Crystal	Symmetry	Method	Electron effective mass me* along the c direction [m_0]
CsBrO4 (cesium perbromate)	Pnma	ML-r2SCAN meta-GGA	0.9
NaLaIn2Br6	R3	ML-r²SCAN+rVV10	15
Ca2ZnAs2	Cmc2_1	ML-r²SCAN+rVV10	0.6
Ra7Zr(BO3)6	R-3	ML-r2SCAN meta-GGA	0.7
Na2PbF4	Pbam	ML-r2SCAN meta-GGA	0.7
Li2SrSnBr6	R3	ML-r²SCAN+rVV10	1.4
Sr5(PO4)3F (strontium fluorapatite)	P6_3/m	ML-r2SCAN meta-GGA	0.5
Ta3SCl7	P3m1	ML-r²SCAN+rVV10	2.4
K5AuO2Te	P4/mmm	ML-r²SCAN+rVV10	1.7
LiTmS2	R-3m	ML-r²SCAN+rVV10	0.6
Mg2ZrBe2Ga2O9	I-42d	ML-r2SCAN meta-GGA	0.6
KTaO2(SeO3)	Pbcm	ML-r2SCAN meta-GGA	0.9
BaAu2O4	I4_1/a	ML-r2SCAN meta-GGA	4
ordered Cs0.8K0.2H	R-3m	ML-r²SCAN+rVV10	0.6
CsH3CSeN2	P3m1	ML-r²SCAN+rVV10	0.7
K2FrCoH6	P-3m1	ML-r2SCAN meta-GGA	0.9
MgCuScSeS2	Cmcm	ML-r2SCAN meta-GGA	1.8
SrLaAuTeS2	Cmcm	ML-r²SCAN+rVV10	1.1
KPb	Cmce	ML-r2SCAN meta-GGA	0.5
Cs2HAsO4	Cmc2_1	ML-r2SCAN meta-GGA	0.5
Cs3K4RbI8	R-3m	ML-r²SCAN+rVV10	0.4
ZnB2Se4	I-42m	ML-r²SCAN+rVV10	0.5
Ba2MgUS6	P2_1/c	ML-r²SCAN+rVV10	21
Ba2ZnHfS5	Cmc2_1	ML-r²SCAN+rVV10	1.2
Na3Co3MnO8	R-3m	ML-r²SCAN+U	2.4
Fr2TlBiF6	R3	ML-r2SCAN meta-GGA	1.1
Ba3Zn3CuP17	R-3c	ML-r²SCAN+rVV10	0.7
BiLaO3	Pna2_1	ML-r2SCAN meta-GGA	1.4
YBe3P3	R-3	ML-r2SCAN meta-GGA	1.1
Gd3FeAlTe7	P6_3	ML-r2SCAN meta-GGA	2.4
PaNbUO6	P-31c	ML-r²SCAN+U	6
Ba3ZrF10	Cmcm	ML-r2SCAN meta-GGA	11